Ca2MgSn3Al4 in P-4m2, No. 115 | ML-r²SCAN | L* 82
Ca3AgIn in P21/m, No. 11 | ML-r²SCAN | L* 84
RaMgSiPd3C2 in I4mm, No. 107 | ML-r²SCAN | L* 72
Sr5Be7NiB in P-62m, No. 189 | ML-r²SCAN | L* 77
Ba6ScPaCu3 in Pm | ML-r2SCAN+rVV10 | L* 78
Mg2Mo3Ni in R-3m, No. 166 | ML-r²SCAN | L* 82
Ca12Mg12In8Fe3W in P-62m, No. 189 | ML-r²SCAN | L* 84
BaCuGa3 in I4mm, No. 107 | ML-r²SCAN | L* 80
La5Ga2 in Ibam, No. 72 | ML-r²SCAN | L* 84
Pd5Ir4Cd in P4/mmm, No. 123 | ML-r²SCAN | L* 88
ScVCu5W7 in R-3m, No. 166 | ML-r²SCAN | L* 81
Sr6CuAg2SbPd4 in C2/m, No. 12 | ML-r²SCAN | L* 74
Pt3Cu8 in C2/m, No. 12 | ML-r²SCAN | L* 83
Ca2Rh2ZnAl in Ibam, No. 72 | ML-r²SCAN | L* 83
Co3FeCuGe3 in R3, No. 146 | ML-r²SCAN | L* 77
BaRh2GeP in I4mm, No. 107 | ML-r²SCAN | L* 72
Zr4Mg3Co2 in C2/m, No. 12 | ML-r²SCAN | L* 79
ZnTi2Au2In3 in Amm2, No. 38 | ML-r²SCAN | L* 78
Y4PS2Se in Pm, No. 6 | ML-r2SCAN+rVV10 | L* 60
Hf4CuSnP2 in P-6m2, No. 187 | ML-r²SCAN | L* 75
Pd2AlBi in P4/mmm | ML-r²SCAN | L* 83
RbTi2Te7Se in I41/amd, No. 141 | ML-r2SCAN+rVV10 | L* 72
Ca2La4Hf2Mg2Al in P4mm | ML-r²SCAN | L* 83
Sr2TaTi6Ni4Pd11 in P-4m2 | ML-r²SCAN | L* 77
Sc5In6Ga9Sn6Au4 in Pnma, No. 62 | ML-r²SCAN | L* 86
Sr9La3Sn14Ir2Rh6 in Cmcm, No. 63 | ML-r²SCAN | L* 73
Mg2Pt8Ga in C2/m | ML-r²SCAN | L* 83
HfZrS in Fmmm, No. 69 | ML-r²SCAN | L* 77
Y5In4 in C2/m | ML-r²SCAN | L* 74
Sr2CaLaNi in I-4, No. 82 | ML-r²SCAN | L* 80
Hf2MgN in C2, No. 5 | ML-r²SCAN | L* 76
ScHf2Ni3 in P4/mmm, No. 123 | ML-r²SCAN | L* 68